Machine-learning estimates for materials that may not exist (not calculations):

We ran ML-r2SCAN+rVV10 shifted to the HSE06 gap on KIn9As8Te2 (No. 119) and found that its estimated absorption onset relative to the band gap is 0.175 eV.
When GdRhBr6 (No. 5) is calculated with ML-r2SCAN+rVV10 shifted to the HSE06 gap, the estimated absorption onset relative to the band gap is 0.185 eV.
When ZnCo2I2Br6 (P-3) is calculated with ML-r2SCAN+U+rVV10 shifted to the HSE06 gap, the estimated absorption onset relative to the band gap is 0.129 eV.
When ordered AgTe4.5S0.5P3 (No. 62) is calculated with ML-r2SCAN+rVV10 shifted to the HSE06 gap, the estimated absorption onset relative to the band gap is 0.203 eV.
When CdC2N4H8S2Br2 (No. 62) is calculated with ML-r2SCAN+rVV10 shifted to the HSE06 gap, the estimated absorption onset relative to the band gap is 0.185 eV.
We ran ML-r2SCAN shifted to the HSE06 gap on GaVSiO5 (No. 62) and found that its estimated absorption onset relative to the band gap is 0.115 eV.
When C24H32CdN4O14Mo2 (No. 2) is calculated with ML-r2SCAN+rVV10 shifted to the HSE06 gap, the estimated absorption onset relative to the band gap is 0.060 eV.
When Ga2BiSbSe2O4 (No. 2) is calculated with ML-r2SCAN shifted to the HSE06 gap, the estimated absorption onset relative to the band gap is 0.358 eV.
When Li4CdGe2Te3Se4 (No. 5) is calculated with ML-r2SCAN shifted to the HSE06 gap with spin–orbit coupling, the estimated absorption onset relative to the band gap is 0.170 eV.
When Li2BeSiO4 (C2221) is calculated with ML-r2SCAN shifted to the HSE06 gap, the estimated absorption onset relative to the band gap is 0.467 eV.
We ran ML-r2SCAN+U shifted to the HSE06 gap on Sr3Cu2Mo4O16 (No. 81) and found that its estimated absorption onset relative to the band gap is 0.059 eV.
When Rb4Hf2ZrSn2O12 (Ibca) is calculated with ML-r2SCAN shifted to the HSE06 gap, the estimated absorption onset relative to the band gap is 0.557 eV.
We ran ML-r2SCAN shifted to the HSE06 gap on PbAl2O5 (Cmcm) and found that its estimated absorption onset relative to the band gap is 0.522 eV.
We ran ML-r2SCAN+rVV10 shifted to the HSE06 gap on C15H14BrNO (No. 2) and found that its estimated absorption onset relative to the band gap is 0.057 eV.
We ran ML-r2SCAN+rVV10 shifted to the HSE06 gap on C16H13N3O4S2 (No. 2) and found that its estimated absorption onset relative to the band gap is 0.052 eV.
When Zr2BeCdCl12 (No. 163) is calculated with ML-r2SCAN+rVV10 shifted to the HSE06 gap, the estimated absorption onset relative to the band gap is 0.047 eV.
When CsRbGd2As2O7 (No. 111) is calculated with ML-r2SCAN shifted to the HSE06 gap, the estimated absorption onset relative to the band gap is 0.170 eV.
When Ga9Cl7NiO4 (No. 4) is calculated with ML-r2SCAN+rVV10 shifted to the HSE06 gap, the estimated absorption onset relative to the band gap is 0.086 eV.
When AsNH2F2 (P21/c) is calculated with ML-r2SCAN+rVV10 shifted to the HSE06 gap, the estimated absorption onset relative to the band gap is 0.169 eV.
We ran ML-r2SCAN+rVV10 shifted to the HSE06 gap on Pb10H15NO (No. 4) and found that its estimated absorption onset relative to the band gap is 0.250 eV.
When Ta4Nb2Bi12O33 (C2) is calculated with ML-r2SCAN+rVV10 shifted to the HSE06 gap, the estimated absorption onset relative to the band gap is 0.441 eV.
We ran ML-r2SCAN+rVV10 shifted to the HSE06 gap on BaDy3Tl3Te7 (No. 166) (remark: 4f levels left out) and found that its estimated absorption onset relative to the band gap is 1.268 eV.
When Al4N2SeS2 (No. 12) is calculated with ML-r2SCAN shifted to the HSE06 gap, the estimated absorption onset relative to the band gap is 1.145 eV.
We ran ML-r2SCAN+rVV10 shifted to the HSE06 gap on C2H9N4NaO3S (P-1) and found that its estimated absorption onset relative to the band gap is 0.055 eV.
When Cs2Ag2BeAs2 (C2/m) is calculated with ML-r2SCAN shifted to the HSE06 gap, the estimated absorption onset relative to the band gap is 0.257 eV.
We ran ML-r2SCAN+U shifted to the HSE06 gap on Tl3Co4Cu2F13 (P21/c) and found that its estimated absorption onset relative to the band gap is 0.175 eV.
We ran ML-r2SCAN+rVV10 shifted to the HSE06 gap on PbTm2Se4 (I-42d) (remark: 4f levels left out) and found that its estimated absorption onset relative to the band gap is 0.297 eV.
When Sr2FeAsO6 (No. 15) is calculated with ML-r2SCAN+U shifted to the HSE06 gap, the estimated absorption onset relative to the band gap is 0.254 eV.
When Cs3Ge2Br4F3 (No. 44) is calculated with ML-r2SCAN+rVV10 shifted to the HSE06 gap, the estimated absorption onset relative to the band gap is 0.005 eV.
We ran ML-r2SCAN shifted to the HSE06 gap on ordered NaNbSe1.5S0.5 (No. 156) and found that its estimated absorption onset relative to the band gap is 0.632 eV.
We ran ML-r2SCAN+rVV10 shifted to the HSE06 gap on C10H20N2O3 (No. 1) and found that its estimated absorption onset relative to the band gap is 0.113 eV.
When KRbLi2Mn2Si8O20 (P1) is calculated with ML-r2SCAN+U shifted to the HSE06 gap, the estimated absorption onset relative to the band gap is 1.306 eV.